Values estimated by a neural network for materials that may not exist (not simulated directly)

ML-r2SCAN+rVV10 run on Ti5RhIr4 (P4/mmm) finished: heat of formation = -0.91 eV per atom
ML-r2SCAN+rVV10 run on AgNaKI₃ (P2₁/m) finished: heat of formation = -1.12 eV per atom
ML-r2SCAN+rVV10 run on La₈TePt₄Se₃ (P6₃/mmc) finished: heat of formation = -1.67 eV per atom
ML-r²SCAN run on InCuPtHf (F4̄3m) finished: heat of formation = -0.60 eV per atom
ML-r²SCAN run on Ta₂Pr₂Ce (Immm) finished: heat of formation = 0.20 eV per atom
ML-r2SCAN+U+rVV10 run on Ag₈Ni₂MnBr₂₂ (P6̄m2) finished: heat of formation = -0.45 eV per atom
ML-r²SCAN run on InScTeC (I4₁/amd) finished: heat of formation = -0.47 eV per atom
ML-r²SCAN run on In₃Ir₅Rb₂ (Ibam) finished: heat of formation = 0.01 eV per atom